Crystal & Method & Interface energy [J m⁻²] \\
\hline
HfMo$_{2}$ on an O-terminated diamond(110) substrate & ML-r2SCAN meta-GGA & -2.80 \\